ML estimates for possibly hypothetical materials:

ML-r2SCAN+rVV10 with HSE06 band edges gives an O substitutional on Cl (O_{Cl}) in gold(I) chloride (AuCl) (I41/amd) (remark: further charges may be stable) a (0/−) CTL above the VBM of 1.0 eV.